# Values estimated by a neural network for possibly hypothetical materials (not calculations)

Crystal & Space group & Functional & Mean electron effective mass [m_e] \\
\hline
BaGeBr$_4$ & C2 & ML-r2SCAN+rVV10 & 0.76 \\